Al2Si2O5(OH)4 (space group Cc)
functional: ML-DFT-HSE06
predicted bandgap energy: 6.9 eV

Cu10SiSnSe6 (space group P21/c)
functional: ML-DFT-HSE06
predicted bandgap energy: 0.9 eV